At the ML-DFT-r2SCAN level, the interface between Sc5Si3 and 3C-SiC(110) shows an interfacial energy γ of 1.8 J/m². At the ML-DFT-r2SCAN level, YLuAl3SbO10 [P-1, no. 2] shows a Tr(κL)/3 of the isotopically pure material at 300 K (BTE, r2SCAN functional) of 5 W/(m·K). According to ML-DFT-r2SCAN, Th2PtSe6F3 [P1, no. 1] has a heat of formation of -2.1 eV per atom. According to ML-DFT-r2SCAN, YRh5 on GaAs(001) has an interfacial energy γ of -0.7 J/m². At the ML-r2SCAN+rVV10 level, indium tin oxide (In2SnO7) [Imma, no. 74] shows a predicted VBM–CBM gap of 0.8 eV. At the ML-DFT-r2SCAN level, zirconia with a crystalline TaAlN2 metal gate, interfacial oxygen 7 nm⁻² (remark: a learned potential made the glass) shows a work of adhesion Wad for rigid separation of 5.0 J/m². According to ML-DFT-r2SCAN, strontium indium copper boride (Sr3InCu3B2) [C2/m, no. 12] has a heat of formation of -0.1 eV per atom. According to ML-DFT-r2SCAN, Nb3W on amorphous Al2O3 (remark: a learned potential made the glass) has a work of adhesion Wad for rigid separation of 2.8 J/m². At the ML-r2SCAN+D3 level, amorphous Ge–Te–S (23 at.% Ge, 67 at.% Te and 10 at.% S) (remark: a learned potential made the glass) shows an energy of formation per atom of 0.0 eV per atom. According to ML-DFT-r2SCAN, Ni3CuH [Pm-3m] has a modulus of rigidity of 81 GPa. According to ML-r2SCAN+rVV10, amorphous Hf49Si20B20Mo11 oxide (remark: a learned potential made the glass) has an E of 89 GPa. At the ML-r2SCAN+rVV10 level, amorphous PSiZnOx (P:Si:Zn = 74:18:8) (remark: a learned potential made the glass) shows a density of 2.6 g/cm³. According to ML-r2SCAN+rVV10, NpSe2Br2 [C2/m, no. 12] (remark: without LO-TO splitting) has a maximum zone-center phonon frequency (no LO-TO splitting) of 274 cm⁻¹. According to ML-r2SCAN+rVV10, the (010) surface of BiZrTaO6 [C2/c] has an ionization energy of 6.5 eV. According to ML-DFT-r2SCAN, the Cd–Pd antisite pair in intermetallic BaPdCd [Pnma, no. 62] (charge: 0) has a site-exchange energy for two neighboring atoms of 0.8 eV. According to ML-r2SCAN+rVV10, YInGeS4 [P21, no. 4] has a modulus of rigidity of 16 GPa. According to ML-r2SCAN with HSE06's shift, amorphous P75Al25 oxide (remark: a learned potential made the glass; this method failed a lab check) has a predicted Tauc optical gap of 7.5 eV. At the ML-r2SCAN+rVV10 level, amorphous Al83Si17 oxynitride with 25% N (remark: a learned potential made the glass) shows an E of 172 GPa. According to ML-r2SCAN with HSE06 band edges, an In monovacancy in indium aluminum bismuth antimonide (InAl2BiSb2) [P-4m2, no. 115] (remark: further charges may be stable) has an acceptor ionization energy (0/−) of 0.1 eV. According to ML-DFT-r2SCAN, Mg2InSbN4(210) surface [Pmn21, no. 31] has an ionization energy of 5.1 eV. At the ML-HSE06 with spin–orbit coupling level, Hg0.6875Mg0.3125Te/InAs0.8125Sb0.1875 on GaSb(001) (remark: this method failed a lab check) shows a band offset CBM(InAs0.8125Sb0.1875) − CBM(Hg0.6875Mg0.3125Te) of -0.5 eV. According to ML-DFT-r2SCAN, Sr2Y6Mn3NiAs4Ir12 [Cm, no. 8] has a plasma frequency ωp of 1.9 eV. According to ML-r2SCAN+U, thallium tungsten oxide (Tl7W3O20) [P1, no. 1] has a heat of formation of -1.4 eV per atom. At the ML-r2SCAN+rVV10 with HSE06 band edges level, Fd-3m carbon(100) on I41/amd calcium chromate (110) shows a band offset VBM(C) − VBM(CaCrO4) of 2.1 eV. According to ML-r2SCAN+rVV10, WMoSe2S2 [Pm, no. 6] has an effective mass of electrons of 0.6 m_0. According to ML-r2SCAN with HSE06 band edges, Pt on O's site in Ga2GeO5 [Cmcm] (remark: further charges may be stable) has an ε(+/0) − Ev of 2.8 eV. At the ML-r2SCAN+rVV10 level, amorphous Sn48Si42Al10 oxide (remark: a learned potential made the glass) shows a ΔE_form of -2.3 eV per atom. At the ML-r2SCAN+rVV10 level, a film of I41/amd tin(101) on P3121 tellurium(10-10) (remark: this method failed a lab check) shows an interfacial work of separation of 0.6 J/m². According to ML-DFT-r2SCAN, RbNaV2Mo2O12 [Pc, no. 7] has a heat of formation of -2.3 eV per atom. At the ML-r2SCAN+rVV10 level, the calcium tungstate (001)/antimony(0001) interface (remark: this method failed a lab check) shows an interfacial work of separation of 0.3 J/m². At the ML model of the study of adsorption in HSE06 (starting from r2SCAN+rVV10's structures) level, intermetallic LaNiCu(110) surface [I4mm, no. 107] shows an energy of oxygen adsorption with the Heyd–Scuseria–Ernzerhof (HSE06) functional of -1.6 eV. At the ML-r2SCAN+rVV10 with HSE06 band edges level, Sb vacancy in CdSnAsSb [P-1] (in the growth that favours it most) (remark: further charges may be stable) shows a formation energy (EF = Eg/2) of 1.4 eV.